crystal  symmetry  case  method  formation energy of a pair of neighbouring anti-site defects [eV]
YAg8In3  P3m1  Ag and In on each other's sites, charge: 0  ML-r2SCAN  0.08
LaTaMoO6  Pbca  single La ↔ Ta site swap, charge: 0  ML-r2SCAN  3.36
ZnGa2Se4  R-3m  single Ga ↔ Zn site swap, charge: 0  ML-r2SCAN+rVV10  0.25
Li5MgSe  P4/mmm  single Li ↔ Mg site swap, charge: 0  ML-r2SCAN  0.24
FeCoSi2  R3  single Co ↔ Si site swap, charge: 0  ML-r2SCAN  2.40
Ba4Hf3O10  I4/mmm  Ba and Hf on each other's sites, charge: 0  ML-r2SCAN  6.16
NaLaS2  C2/m  single Na ↔ S site swap, charge: 0  ML-r2SCAN+rVV10  4.69
CsAgTe  P4/nmm  single Ag ↔ Cs site swap, charge: 0  ML-r2SCAN  2.38
Er2Ti3Si4  P41212  single Er ↔ Ti site swap, charge: 0  ML-r2SCAN  1.77
V4SbSe8  I-4m2  V and Sb on each other's sites, charge: 0  ML-r2SCAN  1.11
BaCo2GeO6  P2  single Ba ↔ Co site swap, charge: 0  ML-r2SCAN+U+rVV10  4.94
Sr6Pt2C  P21/c  single Pt ↔ Sr site swap, charge: 0  ML-r2SCAN  3.77
AlIn2  P-3m1  single Al ↔ In site swap, charge: 0  ML-r2SCAN  0.25
Zr2AgIn  P4/mmm  single In ↔ Zr site swap, charge: 0  ML-r2SCAN  1.06
Mg5Sn10Pt6Au2  C2/c  Pt and Mg on each other's sites, charge: 0  ML-r2SCAN  1.66
InSn4Te2  R3m  single Te ↔ Sn site swap, charge: 0  ML-r2SCAN+rVV10  0.51
Li3Pd  Fm-3m  single Pd ↔ Li site swap, charge: 0  ML-r2SCAN  1.10
RbHgSb  P63/mmc  single Rb ↔ Sb site swap, charge: 0  ML-r2SCAN  2.84
LiCd2Tl  Fm-3m  Li and Cd on each other's sites, charge: 0  ML-r2SCAN  0.12
Pm3AsO7  P-1  single Pm ↔ As site swap, charge: 0  ML-r2SCAN  3.27
CaZr4N5  I4/m  single Zr ↔ N site swap, charge: 0  ML-r2SCAN  10.47
La(SeO3)F  P21/m  single F ↔ O site swap, charge: 0  ML-r2SCAN  2.18
Ba5MnRh6  Cmmm  single Ba ↔ Mn site swap, charge: 0  ML-r2SCAN  1.42
Nb2Cu  I4/mmm  single Nb ↔ Cu site swap, charge: 0  ML-r2SCAN  1.34